Machine-learning estimates, not calculations

Q: What does ML-r²SCAN+rVV10 give for the Pt (111)/Y₂SiO₅ (001) interface (remark: this method failed a lab check: a work of adhesion's change between two substrates)?
A: The work of separation is 1.19 J/m².

Task: estimate the ML-r²SCAN+rVV10 result for Nb₂B₃ (010) on a CsH (100) substrate (remark: this method failed a lab check: work of separation).
Answer: work of separation 1.02 J/m²

Task: estimate the ML-r²SCAN+rVV10 result for P-43n Ag3PO4(110) on Pbcn Rh2S3(010).
Answer: work of separation 1.02 J/m²

Q: What does ML-r²SCAN+rVV10 give for ferroelectric orthorhombic ZrO₂ (100) on a TlAgTe (100) substrate?
A: The work of separation is 0.48 J/m².

Q: What does ML-r²SCAN+rVV10 give for LaSb₅O₁₂ (101̄4) on a RbLaO₂ (0001) substrate?
A: The work of separation is 0.61 J/m².

Q: What does ML-r²SCAN+rVV10 give for P63/mmc Ta4AlC3(0001) on P63/mmc Tm(10-11)?
A: The work of separation is 3.45 J/m².

Task: estimate the ML-r²SCAN+rVV10 result for P4/nmm BiOCl(001) on Pm-3m TlBr(110).
Answer: work of separation 0.28 J/m²

Task: estimate the ML-r²SCAN+rVV10 result for Ru (101̄0) on a ScB₂ (101̄1) substrate.
Answer: work of separation 4.43 J/m²

Task: estimate the ML-r²SCAN+rVV10 result for P6/mmm TaB2(10-12) on Imma BaAg2(011).
Answer: work of separation 2 J/m²

Q: What does ML-r²SCAN+rVV10 give for ScPd₃ (110) on an AgAlO₂ (101̄0) substrate (remark: this method failed a lab check: work of separation)?
A: The work of separation is 1.81 J/m².

Q: What does ML-r²SCAN+rVV10 give for Yb (111) on a NbTe₂ (201̄) substrate?
A: The work of separation is 1.9 J/m².

Q: What does ML-r²SCAN+rVV10 give for RuB₂ (100) on a Te₄O₉ (0001) substrate (remark: this method failed a lab check: work of separation)?
A: The work of separation is 1.57 J/m².

Q: What does ML-r²SCAN+rVV10 give for Co₂MnSi (110) on a LaTaO₄ (100) substrate (remark: this method failed a lab check: work of separation)?
A: The work of separation is 1.07 J/m².

Task: estimate the ML-r²SCAN+rVV10 result for BaMoO₃ (100) on a Li₂O (111) substrate (remark: this method failed a lab check: work of separation).
Answer: work of separation 1.47 J/m²

Task: estimate the ML-r²SCAN+rVV10 result for YbIn (110) on a TiSi₂ (010) (Cmcm) substrate.
Answer: work of separation 2.39 J/m²

Task: estimate the ML-r²SCAN+rVV10 result for Mo₃Ge (110) on a BaAgSb (101̄0) substrate (remark: this method failed a lab check: work of separation).
Answer: work of separation 1.81 J/m²